Estimated by a model fitted to DFT

InF3(0001) (R-3c) grown on Si2N2O(010) (Cmc21)
functional: ML-estimated r2SCAN+rVV10
work of separation: 1.8 J m⁻²

Mo(100) (Im-3m) grown on Ba5Nb4O15(0001) (P-3m1)
functional: ML-estimated r2SCAN+rVV10
remark: this method failed a lab check: work of separation
work of separation: 1.4 J m⁻²

Mo2GaC(10-12) (P63/mmc) grown on TeO2(101) (P41212)
functional: ML-estimated r2SCAN+rVV10
remark: this method failed a lab check: work of separation
work of separation: 1.5 J m⁻²

Ag(111) on Si-ended Mo5Si3(110)
functional: ML-estimated r2SCAN+rVV10
remark: this method has passed no lab check, and failed one on pairs that react
work of separation: 2 J m⁻²

SrGa4(112) (I4/mmm) grown on Cu2GeS3(010) (Cc)
functional: ML-estimated r2SCAN+rVV10
remark: this method failed a lab check: work of separation
work of separation: 1.1 J m⁻²

CaCl2(010) (Pnnm) grown on Ba2CaWO6(101) (I4/m)
functional: ML-estimated r2SCAN+rVV10
work of separation: 0.7 J m⁻²

P42/mnm MgH2(110) on I4/mmm Ba2HfS4(110)
functional: ML-estimated r2SCAN+rVV10
work of separation: 0.8 J m⁻²

P63/mmc MoSe2(0001) on P63/mmc Na3As(0001)
functional: ML-estimated r2SCAN+rVV10
work of separation: 0.4 J m⁻²

CuAlSe2(110) (I-42d) grown on RbBr(110) (Fm-3m)
functional: ML-estimated r2SCAN+rVV10
work of separation: 0.3 J m⁻²

Pm-3m TiIr3(110) on P6/mmm ZrB2(10-11)
functional: ML-estimated r2SCAN+rVV10
work of separation: 4.8 J m⁻²

P63/mmc Ta2GaC(0001) on Pnma Cr3C2(001)
functional: ML-estimated r2SCAN+rVV10
work of separation: 5.3 J m⁻²

P-6m2 WC(11-20) on Fm-3m TaN(100)
functional: ML-estimated r2SCAN+rVV10
work of separation: 3.7 J m⁻²

Nb3S4(10-10) (P63/m) grown on Nb5Se4(100) (I4/m)
functional: ML-estimated r2SCAN+rVV10
work of separation: 1.7 J m⁻²

BaNbO3(110) (Pm-3m) grown on MoO3(100) (Pnma)
functional: ML-estimated r2SCAN+rVV10
remark: this method failed a lab check: work of separation
work of separation: 1.9 J m⁻²

I4/mcm V5Si3(110) on Cmcm FeAl6(111)
functional: ML-estimated r2SCAN+rVV10
work of separation: 3.6 J m⁻²

Fm-3m Au(111) on P-421c Pd4S(100)
functional: ML-estimated r2SCAN+rVV10
work of separation: 2.8 J m⁻²

Pm-3m Pd3Sn(110) on Fm-3m Ca(110)
functional: ML-estimated r2SCAN+rVV10
work of separation: 3.3 J m⁻²

Pm-3m TbMg(110) on Fm-3m ScS(100)
functional: ML-estimated r2SCAN+rVV10
work of separation: 1.5 J m⁻²

HfO2(010) (Pbca) grown on Sc4C3(100) (I-43d)
functional: ML-estimated r2SCAN+rVV10
work of separation: 2.7 J m⁻²

Sr(111) on YAlO3(010) (orthorhombic perovskite structure)
functional: ML-estimated r2SCAN+rVV10
remark: this method failed a lab check: a work of adhesion's change between two substrates
work of separation: 2.4 J m⁻²

Cmcm HfGe2(021) on P63/mcm Zr5Al3C(10-10)
functional: ML-estimated r2SCAN+rVV10
work of separation: 2.8 J m⁻²

Fm-3m HoTe(100) on Pbcn FeAl3Si2(001)
functional: ML-estimated r2SCAN+rVV10
work of separation: 1.7 J m⁻²

TaB2(10-11) (P6/mmm) grown on NiB(010) (Cmcm)
functional: ML-estimated r2SCAN+rVV10
work of separation: 3.2 J m⁻²

VTc(110) (Pm-3m) grown on Ag(100) (Fm-3m)
functional: ML-estimated r2SCAN+rVV10
work of separation: 3.1 J m⁻²

P4/mmm PdHg(110) on Fm-3m K2Te(111)
functional: ML-estimated r2SCAN+rVV10
remark: this method failed a lab check: work of separation
work of separation: 0.4 J m⁻²

Sr2Ru3O10(100) (C2/m) grown on Au2O3(100) (Fdd2)
functional: ML-estimated r2SCAN+rVV10
remark: this method failed a lab check: work of separation
work of separation: 1.4 J m⁻²

TmMg(110) (Pm-3m) grown on ZrO2(100) (Pca21)
functional: ML-estimated r2SCAN+rVV10
remark: this method failed a lab check: work of separation
work of separation: 2 J m⁻²

B(10-11) (R-3m) grown on GeSb2Te4(0001) (R-3m)
functional: ML-estimated r2SCAN+rVV10
work of separation: 1.8 J m⁻²

HoMg(110) (Pm-3m) grown on CaPtO3(110) (Cmcm)
functional: ML-estimated r2SCAN+rVV10
remark: this method failed a lab check: work of separation
work of separation: 6 J m⁻²

In(110) (I4/mmm) grown on Fe3Al2Si3(001) (P-1)
functional: ML-estimated r2SCAN+rVV10
remark: this method failed a lab check: work of separation
work of separation: 2.4 J m⁻²

MoP(10-11) (P-6m2) grown on TiB(101) (Pnma)
functional: ML-estimated r2SCAN+rVV10
work of separation: 4.2 J m⁻²

SrPd5(10-10) (P6/mmm) grown on TaNi2(001) (I4/mmm)
functional: ML-estimated r2SCAN+rVV10
work of separation: 4.2 J m⁻²